Calculated results with some random noise added

Within approximate hybrid DFT (HSE06), the O–vacancy complex (O_C–V_C) in 4H-silicon carbide (#186) is found to have a binding energy (positive if they attract) (Fermi level at the conduction band's bottom) of 2.13 eV.
F on O's site next to Sr on Hf's site in HfZrO4 (Pc) (an ordered alloy) was studied in approximate hybrid DFT (HSE06) (remark: the host may rearrange around F_O–Sr_Hf(+1)), where its transition level below conduction band (+1/-1) equals 4.69 eV.